Output of a DFT surrogate for known or invented materials (not first-principles results):

When Ga3AlS4 (P63mc) (at 300 K) is calculated with ML-r2SCAN+rVV10, the kL (no isotope scattering) is 24.7 W/(m K).
When Ca4AsS2Cl (I4/mmm) (at 300 K) is calculated with ML-r2SCAN, the kL (no isotope scattering) is 5.9 W/(m K).
When Bi2ClLuO4 (#73) (at 300 K) is calculated with ML-r2SCAN, the kL (no isotope scattering) is 3.8 W/(m K).
When ordered Ba0.5Ca0.5O (#141) is calculated with ML-r2SCAN+rVV10, the mean κ_lat at room temperature with no phonon–isotope scattering (r2SCAN phonon BTE) is 2.80 W/(m K).